| compound | space group | case | theory | remark | result |
|---|---|---|---|---|---|
| Mg4TiN4 | P2/c | neutral N vacancy, N-rich | ML-r2SCAN meta-GGA | - | defect formation energy 3.61 eV |
| Be3CdSe4 | Pmn2_1, No. 31 | - | ML-r2SCAN meta-GGA | - | ε_elec from r2SCAN 5.83 |
| Hf3Si | Fm-3m | Hf and Si on each other's sites, charge: 0 | ML-r2SCAN meta-GGA | - | defect formation energy E_form of a closely spaced antisite pair 1.40 eV |
| Ca5MgN12Na8Si4(31-2) surface | P-1, No. 2 | - | ML-r2SCAN meta-GGA | - | VBM depth below vacuum 2.37 eV |
| WTeO6 | R-3 | O migration by the vacancy mechanism, charge: -2, path: the easiest | ML-HSE06 on a learned potential's paths | - | migration energy ΔEm 1.41 eV |
| Na3TaS4 | P-43m | I on S's site | ML-HSE06 hybrid DFT | further charges may be stable | (+1/0) donor level above the valence band 2.70 eV |
| NaHg2AlTe4 | I-42m | (001) surface, from the bulk band edges | ML-HSE06 hybrid DFT | - | VBM depth below vacuum 5.53 eV |
| a-Sb15Te43Se42 (at.%) | - | - | an ML model of a learned potential | - | mass density (ρ) 5.34 g/cm³ |
| amorphous SiO2/HfO2 with an oxide layer of Ta, at 3.6×10¹⁴ cations/cm² | - | - | ML-r2SCAN meta-GGA | a learned potential made the glass; this method failed a lab check; the HfO2 is largely crystalline | threshold voltage shift -0.220 V |
| Bi2PSe2 | C2/m, No. 12 | - | ML-r2SCAN+rVV10 | - | CBM effective mass 0.222 m_0 |
| amorphous Ga82Sb18 oxide | - | - | ML-r2SCAN meta-GGA | a learned potential made the glass | dielectric constant κ (static) 11.9 |
| O2SbY2 | C2/m, No. 12 | - | ML-r2SCAN meta-GGA | - | plasma frequency 3.90 eV |